Estimates for ideal, clean interfaces

According to surrogate r²SCAN+rVV10, P63/mmc MnAs(10-10) on P6/mmm YB2(10-11) has a work of interfacial separation of 2 J/m².